# Estimates from a network trained on simulations for materials that may not exist (not simulated directly)

ML-r2SCAN with HSE06 band edges gives the W_{Nb} defect in orthorhombic NbO(AsO₄) (P2₁2₁2₁) (remark: further charges may be stable) a transition level below conduction band (+1/0) of 0.98 eV.

ML-HSE06 hybrid DFT gives the Ni_{V} defect in rhombohedral Mg₃V₂O₈ (magnesium vanadium oxide) (R3̄m) (remark: further charges may be stable) a transition level below conduction band (+1/0) of 3.35 eV.

ML-HSE06 hybrid DFT predicts that interstitial H in HfTiO4 (I41/a) (remark: further charges may be stable) has a transition level below conduction band (+1/0) of 1.19 eV.

ML-HSE06 hybrid DFT gives the F_{S} defect in monoclinic NbS₃ (niobium sulfide) (P2₁/c) (remark: further charges may be stable) a transition level below conduction band (+1/0) of 0.77 eV.

ML-HSE06 hybrid DFT predicts that Pt on Ca's site in CaBe2S3 (Cc) (remark: further charges may be stable) has a transition level below conduction band (+1/0) of 3.10 eV.

ML-HSE06 hybrid DFT predicts that the In_{Mg} defect in rhombohedral ordered Mg₀.₅Hg₀.₅Se (R3m) (remark: further charges may be stable) has a transition level below conduction band (+1/0) of 0.00 eV.

ML-r2SCAN with HSE06 band edges predicts that the F_{S} defect in trigonal SrMg₂S₃ (strontium magnesium sulfide) (P3̄m1) (remark: further charges may be stable) has a transition level below conduction band (+1/0) of 0.04 eV.

ML-r2SCAN+rVV10 with HSE06 band edges predicts that Se on As's site in CuGa2AsSe2 (I-4m2) (remark: further charges may be stable) has a transition level below conduction band (+1/0) of 0.00 eV.